Compound & Theory & Remark & Interface separation energy [J/m²] \\
\hline
P4/mmm CoPt(101) on Fd-3m LaZn2(111), fit 3 & ML-r2SCAN+rVV10 & this method failed a lab check & 3.1 \\
Sr2PdO3 (001) on Ge (100) & ML-r2SCAN+rVV10 & this method failed a lab check & 1.0 \\
cubic C (111) on Ni3Se2 (10-11), coincidence cell 2 & ML-r2SCAN+rVV10 & this method failed a lab check & 2.5 \\
R-3m RbHoS2(10-14) on R-3m Bi2Te2S(0001) & ML-r2SCAN+rVV10 & this method failed a lab check & 0.3 \\
ZnPdF6 (0001) on orthorhombic BaTiO3 (100) & ML-r2SCAN+rVV10 & this method failed a lab check & 1.3 \\
Fm-3m PbSe(111) on I-42d CuAlS2(110), fit 2 & ML-r2SCAN+rVV10 & this method failed a lab check & 0.3 \\
Mo5Si3 (110) on NaErS2 (0001) & ML-r2SCAN+rVV10 & this method failed a lab check & 0.7 \\
Pt (100) on Cr2AlC (0001) & ML-r2SCAN+rVV10 & this method failed a lab check & 6.2 \\
DyCl3 (021) on NbAs (101) & ML-r2SCAN+rVV10 & this method failed a lab check & 0.6 \\
Fm-3m LiF(100) on P63/mmc Nb2GaC(0001) & ML-r2SCAN+rVV10 & this method failed a lab check & 0.8 \\
Zn2SnO4 (101) [spinel (111)] on CuInS2 (110), coincidence cell 2 & ML-r2SCAN+rVV10 & this method failed a lab check & 1.2 \\
P-3m1 La2O2S(0001) on P2/c ZnWO4(010) & ML-r2SCAN+rVV10 & this method failed a lab check & 1.0 \\
fcc Co (100) on SrMg2N2 (0001) & ML-r2SCAN+rVV10 & this method failed a lab check & 1.6 \\
Li (110) on TbNiSb (110) & ML-r2SCAN+rVV10 & this method failed a lab check & 1.5 \\
CdTe (110) on InTaO4 (110) & ML-r2SCAN+rVV10 & this method failed a lab check & 0.5 \\
Cr3Si (110) on SnO2 (110) & ML-r2SCAN+rVV10 & this method failed a lab check & 3.0 \\
Pm-3m ZrRh3(100) on F-43m ZnTe(110) & ML-r2SCAN+rVV10 & this method failed a lab check & 2.3 \\
SmRh (100) on YInO3 (10-10) & ML-r2SCAN+rVV10 & this method failed a lab check & 2.7 \\
SrGa4O7 (001) on Sr2Nb2O7 (010) & ML-r2SCAN+rVV10 & this method failed a lab check & 1.1 \\
Pd3P2S8 (0001) on Ba2BiSbO6 (10-14) & ML-r2SCAN+rVV10 & this method failed a lab check & 0.2 \\
Ac (111) on Ag2GeO3 (001) & ML-r2SCAN+rVV10 & this method failed a lab check & 4.2 \\
Bi2In4S9 (100) on SiC (110) [F-43m] & ML-r2SCAN+rVV10 & this method failed a lab check & 1.3 \\
PtCoO2 (01-12) on CaO (100) & ML-r2SCAN+rVV10 & this method failed a lab check & 1.0 \\
P63/mmc C(0001) on R-3m RbErO2(0001) & ML-r2SCAN+rVV10 & this method failed a lab check & 0.3 \\